{"compound": "cubic Th6Ge23", "space_group": "Fm-3m", "method": "ML-DFT (r2SCAN)", "estimated band gap [eV]": 0.00}
{"compound": "tetragonal PbBe3Ga8Sn4N16(001) surface", "space_group": "I-4m2", "method": "ML-DFT (r2SCAN)", "ionization potential [eV]": 4.21}
{"compound": "monoclinic Ge8H12CoSe10O2", "space_group": "Cc", "method": "ML-hybrid DFT (HSE06)", "estimated band gap [eV]": 2.17}
{"compound": "ML HfSe2 supported on TiSe2", "method": "ML-r2SCAN+rVV10 with HSE06 band edges", "remark": "this method failed a lab check", "electron barrier [eV]": 0.66}
{"compound": "MgTe", "space_group": "F-43m", "system": "Mg migration by the vacancy mechanism, charge: 2, path: the easiest", "method": "ML-r2SCAN on a learned potential's paths", "migration barrier [eV]": 0.73}
{"compound": "monoclinic Zn2SnO4", "space_group": "C2/m", "system": "at a temperature of 300 K", "method": "ML-DFT (r2SCAN)", "isotopically pure lattice thermal conductivity [W/(m K)]": 17.3}
{"compound": "fcc Al", "system": "single silver impurity atom", "method": "ML-DFT (r2SCAN)", "heat of solution from its element [eV]": 0.21}
{"compound": "orthorhombic Zn3Co3Cu2Rh2O8", "space_group": "Cmmm", "method": "ML-DFT (r2SCAN)", "shear modulus [GPa]": 44.0}